Machine-learning estimates, not calculations

Compound; Theory; Remark; Work of separation [J/m^2]
Pd4S (001) (P-42_1c) deposited on GeS (001) (Pnma); ML-predicted r2SCAN+rVV10; this method failed a lab check: work of separation; 1.9
LaZn (110) (Pm-3m) deposited on ScRh3 (100) (Pm-3m); ML-predicted r2SCAN+rVV10; -; 4.1